# ML estimates for possibly hypothetical materials (not simulated directly)

MgSrH₄ (P4/nmm, no. 129), (001) slab
functional: ML-DFT (r2SCAN)
ionization potential: 4.42 eV

In₄Cs₄Si₄O₁₅ (P1, no. 1), (011̄) slab
functional: ML-DFT (r2SCAN)
ionization potential: 4.48 eV

Ca2VO4 (C2/m), (100) surface
functional: ML-r2SCAN+rVV10
ionization potential: 2.62 eV

BeSeO₃ (R3̄c, no. 167), (112̄0) slab
functional: ML-DFT (r2SCAN)
ionization potential: 6.96 eV

SnCd₇P₁₆ (P1, no. 1), (11̄0) slab
functional: ML-DFT (r2SCAN)
ionization potential: 4.93 eV

ThSrBr₆ (Pmma, no. 51), (001) slab
functional: ML-r2SCAN+rVV10
ionization potential: 7.24 eV

PbGe₂₅Ga₁₄ (P4̄, no. 81), (110) slab
functional: ML-DFT (r2SCAN)
ionization potential: 4.73 eV

CaB₂P₅N (Imm2, no. 44), (010) slab
functional: ML-DFT (r2SCAN)
ionization potential: 4.46 eV

WTeO₆ (P2, no. 3), (110) slab
functional: ML-DFT (r2SCAN)
ionization potential: 8.47 eV

magnesium indium sulfide (Pmn2₁, no. 31), (010) slab
functional: ML-r2SCAN+rVV10
ionization potential: 6.84 eV

Cd₂AgKAs₂Se₆ (I222, no. 23), (101) slab
functional: ML-DFT (r2SCAN)
ionization potential: 4.92 eV

NbNa₃S₄ (P2₁2₁2₁, no. 19), (010) slab
functional: ML-r2SCAN+rVV10
ionization potential: 5.52 eV

V₂Ta₃Al₁₀Li₅N₂₀ (P2₁, no. 4), (001) slab
functional: ML-DFT (r2SCAN)
ionization potential: 4.83 eV

ScGaZnAs₂S (P3m1, no. 156), (0001) slab
functional: ML-DFT (r2SCAN)
ionization potential: 4.97 eV

B6TeO12 (P-31c), (10-12) surface
functional: ML-DFT (r2SCAN)
ionization potential: 7.47 eV

In₃SbO₆ (P2₁/m, no. 11), (001) slab
functional: ML-r2SCAN+rVV10
ionization potential: 6.05 eV